{"compound": "V(AsF4)2", "space_group": "C2", "method": "ML-r2SCAN+U+rVV10", "largest sphere-integrated spin magnetic moment [μ_B]": 2.12}
{"compound": "CuHfO3", "space_group": "R-3c", "method": "ML-r2SCAN meta-GGA", "in-plane electron effective mass m*_ab [m_e]": 3.5}